Formula & Symmetry & Method & Maximum e31,f [C/m2] \\
\hline
W2O2F3 & Cc & ML-r2SCAN+U and HSE06 & 0.43 \\
Co3AlF8 & P1 & ML-PBEsol+U & 0.269 \\
PbCu2ZrS4 & I222 & ML-DFT-r2SCAN & 0.95 \\
Be2AlPN4 & Pmn21 & ML-DFT-r2SCAN & 0.49 \\